ML-DFT-r2SCAN predicts that amorphous Si64B30Sr6 oxide (remark: a learned potential made the glass) has a static k value of 4.4.
ML-DFT-r2SCAN predicts that amorphous Si48P28Pb17Ba7 oxide (remark: a learned potential made the glass) has a static k value of 7.1.
ML-DFT-r2SCAN predicts that amorphous Te51Ge49 oxide (remark: a learned potential made the glass) has a static k value of 13.
ML-DFT-r2SCAN predicts that a-Co-Se-Ge-Te (27 at.% Se, 23 at.% Ge and 13 at.% Te, balance Co) (remark: a learned potential made the glass) has a static k value of 17.